At the ML-r2SCAN+rVV10 level, Sn(100) deposited on BaO(110) (remark: this method failed a lab check) shows a work of interfacial separation per unit area of 1.12 J/m².

At the ML-r2SCAN+rVV10 level, Bi(0001) on Li-ended LiAlO2(101) (γ-LiAlO2 structure) (remark: this method failed a lab check) shows a work of interfacial separation per unit area of 0.25 J/m².

According to ML-r2SCAN+rVV10, RuAl(110) on SnO2(110) (rutile structure) (remark: this method failed a lab check) has a work of interfacial separation per unit area of 1.99 J/m².

According to ML-r2SCAN+rVV10, Cu(111) deposited on KBr(110) (remark: this method failed a lab check) has a work of interfacial separation per unit area of 0.47 J/m².

At the ML-r2SCAN+rVV10 level, Li(110) deposited on TaN-ended tungsten carbide-structured TaN(10−11) (remark: this method failed a lab check) shows a work of interfacial separation per unit area of 2.22 J/m².

At the ML-r2SCAN+rVV10 level, Cu3Au(111) deposited on Sc2O3(110) (remark: this method failed a lab check) shows a work of interfacial separation per unit area of 1.02 J/m².

At the ML-r2SCAN+rVV10 level, W(110) deposited on 4H-structured SiC(11−20) (remark: this method failed a lab check) shows a work of interfacial separation per unit area of 4.03 J/m².

According to ML-r2SCAN+rVV10, Cu(111) deposited on Y2SiO5(001) (remark: this method failed a lab check) has a work of interfacial separation per unit area of 0.91 J/m².